Estimates from a network trained on simulations for materials that may not exist:

Ba2Sc10Zn3Ni5Pt5 [P1] was studied in ML-r2SCAN, where its plasma frequency equals 2.2 eV.
LiAg3 [I4/mmm] was studied in ML-r2SCAN, where its plasma energy in r2SCAN equals 7.8 eV.
CsBaRu4As4 [P4/mmm] was studied in ML-r2SCAN, from the Fermi surface, where its mean plasma frequency equals 2.9 eV.
Within ML-r2SCAN, Ti12Ga2BAs3O6 [P4mm] is found to have a plasma frequency of 2.4 eV.
Within ML-r2SCAN+rVV10, Ba6Ag2O [Fmmm] is found to have a plasma frequency of 2.2 eV.
In6PtBi2 [Amm2] was studied in ML-r2SCAN+rVV10, where its plasma frequency equals 4.7 eV.
Ba2IrB3P4 [P-4m2] was studied in ML-r2SCAN, where its plasma frequency equals 3.7 eV.
Within ML-r2SCAN, LaNiGa [P21/c] is found to have a plasma frequency of 2.1 eV.
Within ML-r2SCAN, Zn2Ga3Ge2W [Amm2] is found to have a plasma frequency of 3.9 eV.
Within ML-r2SCAN, Sc2PtMgAl4 [Amm2] is found to have a plasma frequency of 3.5 eV.
Within ML-r2SCAN, Zn7CuGe2 [I4/mmm] is found to have a plasma frequency of 6.7 eV.
CaCuZn11 [C2/m] was studied in ML-r2SCAN, where its plasma frequency equals 6.1 eV.